These calculated values have been blurred a little, so none is exact

crystal, symmetry, case, functional, remark, result
tetragonal SrTiO3, I4/mcm, La on Sr's site next to a vacancy of Ti, approximate HSE06, "sensitive to the host's soft mode; the perfect host can distort, which the reference lacks; La_Sr–v_Ti can rearrange into a lower defect; v_Ti can rearrange into a lower defect", binding energy (positive if they attract) (Fermi level at the conduction band's bottom) 0.17 eV
alpha-quartz SiO2, P3221, Sn on Si's site next to Sn on Si's site, approximate HSE06, -, binding energy (positive if they attract) (between neutral defects) -0.64 eV